Machine-learning estimates, not calculations

Crystal  Method  Remark  Ideal work of separation [J m⁻²]
Pmmn TaNi3(010) on Fm-3m TbTe(100)  ML-estimated r²SCAN+rVV10  -  2.87
aluminum diboride (0001) (P6/mmm) with a Nb₅N₆(0001) (P6₃/mcm) overlayer  ML-estimated r²SCAN+rVV10  -  3.18
SiC₂N₄(100) (Pn-3m) with a tantalum tetratelluride (100) (P4/mcc) overlayer  ML-estimated r²SCAN+rVV10  this method failed a lab check: work of separation  0.63
titanium nitride (110) with a platinum(001) overlayer  ML-estimated r²SCAN+rVV10  this method has passed no lab check, and failed one on pairs that react  3.82
gallium nitride (110) (F-43m) with a niobium disilicide (10-11) (P6₂22) overlayer  ML-estimated r²SCAN+rVV10  this method failed a lab check: work of separation  2.52
tin dioxide (101) with a ruthenium(0001) overlayer  ML-estimated r²SCAN+rVV10  this method failed a lab check: a work of adhesion's change between two substrates  2.51
LaRu₂(111) (Fd-3m) with a NbPd₃(112) (I4/mmm) overlayer  ML-estimated r²SCAN+rVV10  -  3.08
rubidium hexachlorostannate (111) (Fm-3m) with a gallium(111) (Cmce) overlayer  ML-estimated r²SCAN+rVV10  this method failed a lab check: work of separation  0.48
strontium disulfide (100) (I4/mcm) with a hafnium(10-10) (P6₃/mmc) overlayer  ML-estimated r²SCAN+rVV10  this method failed a lab check: work of separation  3.35
tin monoxide (001) (P4/nmm) with a Ti₂InN(0001) (P6₃/mmc) overlayer  ML-estimated r²SCAN+rVV10  this method failed a lab check: work of separation  1.82
zinc aluminate (100) (Fd-3m) with a calcium(110) (Fm-3m) overlayer  ML-estimated r²SCAN+rVV10  this method failed a lab check: work of separation  3.35
platinum silicide (210) with a lead(001) overlayer  ML-estimated r²SCAN+rVV10  this method has passed no lab check, and failed one on pairs that react  1.37
Rh(111) on CeO2(111) (fluorite structure)  ML-estimated r²SCAN+rVV10  this method failed a lab check: a work of adhesion's change between two substrates  1.68
silver copper sulfide (010) (Cmcm) with an alumina(100) (C2/m) overlayer  ML-estimated r²SCAN+rVV10  -  0.31
P63/mmc Cd(0001) on Pmmn RuB2(100)  ML-estimated r²SCAN+rVV10  -  1.89
tantalum monoboride (010) (Cmcm) with an aluminum(111) (Fm-3m) overlayer  ML-estimated r²SCAN+rVV10  -  4.03
InGaSb₂(100) (P-4m2) [zincblende (110)] with a tungsten diboride (0001) (P6₃/mmc) overlayer  ML-estimated r²SCAN+rVV10  this method failed a lab check: work of separation  2.57
chrome carbide (001) (Pnma) with an iron(100) (Im-3m) overlayer  ML-estimated r²SCAN+rVV10  -  5.61
titanium aluminide (110) (P4/mmm) with a Ti₅Te₄(100) (I4/m) overlayer  ML-estimated r²SCAN+rVV10  -  1
chromium dioxide (100) (P4₂/mnm) with an yttrium monosilicide (010) (Cmcm) overlayer  ML-estimated r²SCAN+rVV10  -  3.29
bismuth oxide (010) with a niobium(110) overlayer  ML-estimated r²SCAN+rVV10  this method failed a lab check: a work of adhesion's change between two substrates  2.14
silver(111) (Fm-3m) with an iron(111) (Im-3m) overlayer  ML-estimated r²SCAN+rVV10  -  2.4
tin diselenide (0001) (P-3m1) with a PrMg(100) (Pm-3m) overlayer  ML-estimated r²SCAN+rVV10  this method failed a lab check: work of separation  3.26
Y₃Ge₅(010) (Fdd2) with a HoRh(110) (Pm-3m) overlayer  ML-estimated r²SCAN+rVV10  -  2.24
palladium monosilicide (111) with a ruthenium(0001) overlayer  ML-estimated r²SCAN+rVV10  this method has passed no lab check, and failed one on pairs that react  3.69
magnesium germanium phosphide (101) (I-42d) with a titanium nitride (100) (Fm-3m) overlayer  ML-estimated r²SCAN+rVV10  this method failed a lab check: work of separation  0.92
silver bromide (100) (Fm-3m) with a hafnium(10-11) (P6₃/mmc) overlayer  ML-estimated r²SCAN+rVV10  this method failed a lab check: work of separation  2.31
red lead (100) (Pbam) with a lanthanum antimonide (100) (Fm-3m) overlayer  ML-estimated r²SCAN+rVV10  this method failed a lab check: work of separation  1.51
zinc selenide (110) (F-43m) with a barium magnesium tungstate (111) (Fm-3m) overlayer  ML-estimated r²SCAN+rVV10  -  0.49
VIr₃(100) (Pm-3m) with a Co₂MnGa(100) (Fm-3m) overlayer  ML-estimated r²SCAN+rVV10  -  5.95
zirconia(001) (P4₂/nmc) with a cobalt(0001) (P6₃/mmc) overlayer  ML-estimated r²SCAN+rVV10  this method failed a lab check: work of separation  1.4
zirconia(100) (P4₂/nmc) with a niobium arsenide (001) (I4₁md) overlayer  ML-estimated r²SCAN+rVV10  this method failed a lab check: work of separation  2.72